# Properties predicted by machine learning

| compound | symmetry | functional | remark | result |
|---|---|---|---|---|
| Fm-3m Cu(100) on a P63mc MgTe(11-20) substrate | - | ML-r2SCAN+rVV10 with HSE06 band edges | this method failed a lab check | n-type SBH 1.30 eV |
| Al0.875Ga0.125As0.0625Sb0.9375/In0.1875Al0.3125Ga0.5Sb on GaAs0.3125Sb0.6875(001) | - | ML-HSE06+SOC | this method failed a lab check | VBO (Al0.875Ga0.125As0.0625Sb0.9375 relative to In0.1875Al0.3125Ga0.5Sb) -0.37 eV |
| NH4Sb4F13 | I-4 | ML-hybrid DFT (HSE06) | - | estimated E_gap 6.10 eV |
| glassy GeO2–SiO2–TiO2 (85 mol% GeO2, 9 mol% SiO2, 6 mol% TiO2) | - | ML-DFT (r2SCAN) | a learned potential made the glass | total dielectric constant (electronic + ionic) 5.66 |